Q: What does ML-r2SCAN+rVV10 with HSE06 band edges give for R3c LiTaO3(11-20) on Pm-3m BaSnO3(100)?
A: The band offset VBM(film) − VBM(substrate) is -0.57 eV.

Task: estimate the ML-r2SCAN+rVV10 with HSE06 band edges result for Fm-3m Na2O(111) on F-43m BAs(110).
Answer: band offset VBM(film) − VBM(substrate) -0.11 eV

Task: estimate the ML-r2SCAN+rVV10 with HSE06 band edges result for the Mg₂NF(001) [I4₁/amd]/AgScO₂(01-12) [R-3m] interface.
Answer: band offset VBM(film) − VBM(substrate) 0.66 eV

Q: What does ML-r2SCAN+rVV10 with HSE06 band edges give for the As₂Te₃(201) [C2/m]/BN(0001) [P6₃/mmc] interface?
A: The band offset VBM(film) − VBM(substrate) is 1.85 eV.

Task: estimate the ML-r2SCAN+rVV10 with HSE06 band edges result for Pn-3m SiC2N4(111) on Ia-3 Tm2O3(110) (remark: 4f levels left out).
Answer: band offset VBM(film) − VBM(substrate) 0.00 eV

Task: estimate the ML-r2SCAN+rVV10 with HSE06 band edges result for the Ga₂O₃(01-12) [R-3c]/MoTe₂(0001) [P6₃/mmc] interface, fit 2.
Answer: band offset VBM(film) − VBM(substrate) -2.60 eV

Task: estimate the ML-r2SCAN+rVV10 with HSE06 band edges result for I4/mcm TlInSe2(100) on R-3m Ba3Nb2O8(0001).
Answer: band offset VBM(film) − VBM(substrate) 0.37 eV

Q: What does ML-r2SCAN+rVV10 with HSE06 band edges give for the ZnP₂(001) [P4₃2₁2]/FeSe₂(001) [Pnnm] interface?
A: The band offset VBM(film) − VBM(substrate) is -0.20 eV.